crystal & space group & case & functional & remark & formation energy with Fermi level in mid gap [eV] \\
\hline
In₂SSe₂ & I4₁md & vacancy on the In sublattice (VIn), in the growth that favours it most & ML-r2SCAN+rVV10 with HSE06 band edges & further charges may be stable & 1.71 \\